Estimates, from a fitted model

Columns: ML-estimated highest zone-centre phonon frequency [cm⁻¹]; ML-estimated bulk modulus [gigapascals]; ML-estimated enthalpy of formation [eV/atom]; ML-estimated thermal conductivity κ [W/(m K)]; ML-estimated mean atomic volume [Å³]
CoNaO4 = 930, 29.5, -0.94, 3.29, 13.0
K3GdRu3O9 = 700, 118, -1.85, 2.36, 13.6
LiMgO2 = 650, 103, -2.40, 9.8, 9.0
Nb$_2$H$_9$NO$_8$ = 3000, 40.6, -1.48, 1.11, 9.1
V$_2$ZnCu$_6$Se$_7$ = 330, 52, -0.48, 2.32, 20
FeBiSe$_3$ = 240, 35.6, -0.34, 1.45, 24
AgGdO$_2$ = 580, 108, -2.42, 4.71, 17.1
Cr2GeO4 = 720, 133, -2.06, 3.61, 11.1